## amorphous In₄Se₄₇Te₄₉
ML-r2SCAN with HSE06's shift results
remark: a learned potential made the glass; this method failed a lab check
estimated band gap energy by the Tauc method: 0.69 eV

## amorphous Se₂₅As₂₈Te₄₇
ML-r2SCAN with HSE06's shift results
remark: a learned potential made the glass; this method failed a lab check
estimated band gap energy by the Tauc method: 0.84 eV